Calculated results with some random noise added

compound, symmetry, case, functional, remark, result
bixbyite In2O3, -, O–Mo defect pair (O_i–Mo_In), approximate HSE, -, binding energy of the complex for (Mo_In-O_i)^{+} formed from Mo_In^{+} + O_i^{0} (positive if bound) 1.89 eV
cubic Y2O3, No. 206, vacancy–Al defect pair (V_Y–Al_Y), approximate HSE, the host may rearrange around Al_Y–v_Y(0), binding energy of the complex for (Al_Y-V_Y)^{0} formed from Al_Y^{0} + V_Y^{0} (positive if bound) 1.08 eV
zinc blende GaAs, -, Se–Mg defect pair (Se_As–Mg_Ga), approximate HSE, -, binding energy of the complex for EF = Ev + Eg/2 (positive if bound) 0.29 eV
InGaZnO4, P2/m, "N on O's site next to Sn on In's site, an ordered alloy", approximate HSE, -, binding energy of the complex for neutral pair from neutral constituents (positive if bound) 1.09 eV
monoclinic HfO2, P21/c, In on Hf's site next to N on O's site, approximate HSE, -, binding energy of the complex for (In_Hf-N_O)^{3+} formed from In_Hf^{-} + N_O^{4+} (positive if bound) 1.84 eV
beta-Ga2O3, C2/m, F on O's site next to In on Ga's site, approximate HSE, -, binding energy of the complex for (F_O-In_Ga)^{+} formed from F_O^{+} + In_Ga^{0} (positive if bound) 0.41 eV
diamond cubic Si, Fd-3m, Ga on Si's site next to interstitial Ni, approximate HSE, -, binding energy of the complex for neutral pair from neutral constituents (positive if bound) 0.72 eV
wurtzite GaN, -, Sc–Be defect pair (Sc_Ga–Be_Ga), approximate HSE, -, binding energy of the complex for neutral pair from neutral constituents (positive if bound) 0.42 eV
molybdenite (MoS2), No. 194, O–F defect pair (O_S–F_S), approximate HSE, -, binding energy of the complex for (F_S-O_S)^{0} formed from F_S^{0} + O_S^{0} (positive if bound) 0.56 eV
CuAu-type In0.5Ga0.5As, -, "H–Zn defect pair (H_i–Zn_Ga), atomically ordered alloy", approximate HSE, -, "binding energy of the complex for n-type limit, EF = Ec (positive if bound) 0.73 eV"
monoclinic ZrO2, -, O–Ti defect pair (O_i–Ti_Zr), approximate HSE, -, binding energy of the complex for (Ti_Zr-O_i)^{0} formed from Ti_Zr^{0} + O_i^{0} (positive if bound) -0.14 eV
C, No. 227, H–Ge defect pair (H_i–Ge_C), approximate HSE, Ge_C–H_i(0) is lower with its parts further apart, binding energy of the complex for (Ge_C-H_i)^{0} formed from Ge_C^{0} + H_i^{0} (positive if bound) -0.35 eV
ZrSiO4, I41/amd, vacancy of Zr next to interstitial H, approximate HSE, the host may rearrange around v_Zr–H_i(+2); a lower state of v_Zr–H_i(+2) may be missing; the host may rearrange around v_Zr(+1); a lower state of v_Zr(+1) may be missing, binding energy of the complex for (V_Zr-H_i)^{2+} formed from V_Zr^{+} + H_i^{+} (positive if bound) 1.83 eV
Si2N2O, Cmc21, B on Si's site next to C on N's site, approximate HSE, B_Si–C_N can rearrange into a lower defect, "binding energy of the complex for n-type limit, EF = Ec (positive if bound) -1.35 eV"
quartz (SiO2), No. 154, F–F defect pair (F_i–F_i), approximate HSE, F_i can rearrange into a lower defect, binding energy of the complex for (F_i-F_i)^{2-} formed from F_i^{-} + F_i^{-} (positive if bound) -0.29 eV
α-Al2O3, -, La–C defect pair (La_Al–C_O), approximate HSE, C_O–La_Al(+4) may not be converged; the host may rearrange around C_O–La_Al(+4); C_O(+4) may not be converged, binding energy of the complex for (C_O-La_Al)^{4+} formed from C_O^{4+} + La_Al^{0} (positive if bound) 1.84 eV
HfSiO4, I41/amd, F on O's site next to P on Si's site, approximate HSE, the host may rearrange around F_O(-1), binding energy of the complex for (F_O-P_Si)^{0} formed from F_O^{-} + P_Si^{+} (positive if bound) 1.84 eV
2H-WSe2, -, vacancy–vacancy defect pair (V_W–V_W), approximate HSE, -, binding energy of the complex for (V_W-V_W)^{0} formed from V_W^{0} + V_W^{0} (positive if bound) 2.91 eV
A-type La2O3, -, Zr–N defect pair (Zr_La–N_O), approximate HSE, the host may rearrange around N_O–Zr_La(+6); N_O–Zr_La(+6) may not be converged; the host may rearrange around N_O(+5); N_O(+5) may not be converged, binding energy of the complex for (N_O-Zr_La)^{6+} formed from N_O^{5+} + Zr_La^{+} (positive if bound) 0.45 eV
ordered Hf0.5Zr0.5O2, No. 7, "Si–La defect pair (Si_Hf–La_Zr), atomically ordered alloy", approximate HSE, the host may rearrange around La_Zr–Si_Hf(+2); the host may rearrange around La_Zr(+1), binding energy of the complex for (La_Zr-Si_Hf)^{2+} formed from La_Zr^{+} + Si_Hf^{+} (positive if bound) 1.01 eV
α-SnO, No. 129, H–vacancy defect pair (H_i–V_O), approximate HSE, the atom fills the vacancy, binding energy of the complex for EF = Ev + Eg/2 (positive if bound) 0.93 eV
α-quartz GeO2, -, vacancy–Hf defect pair (V_Ge–Hf_Ge), approximate HSE, the host may rearrange around Hf_Ge–v_Ge(+1); v_Ge can rearrange into a lower defect, binding energy of the complex for (Hf_Ge-V_Ge)^{+} formed from Hf_Ge^{+} + V_Ge^{0} (positive if bound) 2.65 eV
4H-SiC, -, vanadium at the Si position adjacent to Cl at the C position, approximate HSE, -, binding energy of the complex for (Cl_C-vanadium_Si)^{2+} formed from Cl_C^{2+} + vanadium_Si^{0} (positive if bound) 2.23 eV